Estimates, from a fitted model

# ML-estimated heat conductivity [W m⁻¹ K⁻¹]; ML-estimated linear coefficient of thermal expansion [ppm/K]; ML-estimated melting point [K]; ML-estimated bulk modulus [gigapascals]
Al₀.₇₈Tl₀.₂₂N = 14.2, 4.4, 1990, 182
Sr₃In₀.₀₈Ga₀.₉₂Sb₃ = 1.03, 15.5, 1361, 36.7
Mg2YBi2 = 3.63, 13.3, 1321, 43.2
SrLiBi = 2.24, 19.4, 1334, 33.7
Cr₀.₉₄As₀.₀₆GeTe₃ = 1.52, 12.1, 1010, 34.2
Rb₂TiSeO₆ = 1.56, 23.0, 1158, 45.8
La₀.₈₅Gd₀.₁₅ = 8.4, 8.2, 1176, 27.8
LiFe(CO₃)₂ = 5.9, 14.9, 991, 83
CsLi₂S₃ = 1.00, 27.2, 866, 20.8
Cd0.17Zn0.83Te = 3.45, 8.0, 1391, 48.2
KEr(WO₄)₂ [#60] = 2.72, 10.6, 1478, 98
FeAlF6 = 5.6, 18.1, 1060, 29.5
SnSb₂Te₁.₂Se₂.₈ = 0.62, 18.2, 892, 38.0
Nb₂Co = 14.9, 8.9, 1721, 202
LiLaMo₂O₈ = 2.49, 11.4, 1413, 75
Al₀.₉₇Si₀.₀₃N = 51, 4.0, 2665, 211